Values estimated by a neural network for known or invented materials (not calculations):

Within ML-DFT (r2SCAN), Ba$_{4}$Ca$_{3}$Sn$_{2}$Au$_{2}$ (Amm2, no. 38) is found to have a Drude plasma frequency of 1.3 eV.

BaNi$_{3}$Si$_{2}$ (P6mm, no. 183) was studied in ML-DFT (r2SCAN), where its Drude plasma frequency equals 4.1 eV.

Sr$_{2}$Pd$_{3}$Ge (R$\bar{3}$m, no. 166) was studied in ML-DFT (r2SCAN), where its Drude plasma frequency equals 4.2 eV.

Within ML-DFT (r2SCAN), Ba$_{3}$Mg$_{15}$Zn$_{2}$Mo$_{4}$ (Cmmm, no. 65) is found to have a Drude plasma frequency of 2.5 eV.